Estimates, from a fitted model

For each compound: ML-estimated longitudinal wave velocity [m/s]; ML-estimated heat of formation [eV/at.]; ML-estimated Debye temperature [K]; ML-estimated hardness [GPa]
LuZrFe, 3804, -0.16, 237, 4.9
Al2(FeGe)3, 5936, -0.22, 459, 5.9
Pd0.98As0.02, 4521, -0.03, 268, 0.78